These calculated values have been blurred a little, so none is exact.

Checked the approximate r²SCAN+rVV10 with HSE06 band edges electron barrier from the lower sheet into the upper for WSi2N4 on Mo0.25W0.75Se2 and got 0.17 eV.
Property: transition level above valence band (+2/+1); system: the P_{Ge}–N_{O} complex in α-quartz GeO₂ (P3₁21, #152); approximate DFT (r2SCAN) value: -0.6 eV.
Going by approximate hybrid DFT (HSE06), the transition level below conduction band (0/-1) for the N_{O}–Al_{Ga} complex in InGaZnO₄ (P2/m, #10, atomically ordered alloy) should be about 0.67 eV.
We report the approximate PBE0 binding energy (positive if they attract) (Al_Si(0) + Ge_Si(0) → Al_Si–Ge_Si(0)) for the Ge_{Si}–Al_{Si} complex in quartz (SiO₂) (P3₂21, #154) as 0.3 eV.
For reference, the approximate hybrid DFT (HSE06) transition level above valence band (+4/+3) for N on O's site next to Zn on In's site in bixbyite In2O3 (Ia-3) is 0.93 eV.
The approximate hybrid DFT (HSE06) functional places the transition level above valence band (0/-1) for the Nᵢ–Sc_{Ga} complex in wurtzite GaN at 2.5 eV.
Note on the β-(AlₓGa₁₋ₓ)₂O₃ (x = 0.125)/β-AlInₓGa₁₋ₓO₃ (x = 0.5) interface (substrate: β-Al₀.₂₅Ga₁.₇₅O₃(010)) (remark: this method failed a lab check: barrier for holes): hole barrier from the first layer into the second with approximate dielectric-dependent hybrid + SOC is -0.03 eV.
The approximate hybrid DFT (HSE06) data give the binding energy (positive if they attract) (between neutral defects) for Ga on Hf's site next to Sr on Hf's site in HfZrO4 (Pc, an ordered alloy) (remark: the host may rearrange around Ga_Hf–Sr_Hf(0)) as about 0.9 eV.
The approximate DFT (r2SCAN) segregation energy per defect for the Σ9(114) Rh GB co-doped with Si and B at interstitial positions 2 and 3, respectively, and another B replacing the Rh atom with the small local volume is about -0.2 eV.
At the approximate hybrid DFT (HSE06) level, the transition level below conduction band (+2/-2) for the P_{Te}–N_{Te} complex in ZnTe (F4̄3m, #216) (remark: the host may rearrange around N_Te–P_Te(+2)) is about 1.6 eV.
Our approximate DFT (r2SCAN) estimate of the segregation energy (from the interior of Al0.25Ga0.75As) for interfacial Cd occupying Al or Ga lattice sites in the Al₀.₂₅Ga₀.₇₅As/GaAs(001) heterostructure (0.78 × 10¹⁴ atoms per square centimeter) is 0.0 eV.
Turning to diffusion of tungsten-site silver via tungsten vacancies in bcc W, the approximate DFT (r2SCAN) activation energy of diffusion amounts to 5.06 eV.
Method: approximate DFT (r2SCAN); property: segregation energy (from the interior of Si0.5Ge0.5); structure: Zn replacing Ge or Si at the interface between Si₀.₅Ge₀.₅ and the Si(110) substrate (1.19 × 10¹⁴ atoms per square centimeter) (remark: the alloy is an ordered stand-in); value: 0.14 eV.
The entry for La0.5Y0.5ScO3/LaScO3 on SrSnO3(001) records the approximate dielectric-dependent hybrid + SOC hole barrier from the first layer into the second as about -0.1 eV.
The approximate hybrid DFT (HSE06) value of the top of the highest hop in which the guest moves for diffusion of aluminum-site magnesium via aluminum vacancies in wurtzite AlN (4- charge state) (remark: The guest and the vacancy have formal charges of one sign, so they may repel, and be kept together only by the definition) is about 1.0 eV.
